# Values estimated by a neural network for possibly hypothetical materials (not calculations)

## InGaAs₂(001)–Sc₃In interface
ML-r2SCAN with HSE06 band edges results
remark: this method failed a lab check
electron injection barrier: -0.34 eV

## CsMg₄Sb₂P in P4/mmm, Pᵢ
ML-r2SCAN+rVV10 with HSE06 band edges results
remark: further charges may be stable
(−1/0) CTL above the VBM: 0.86 eV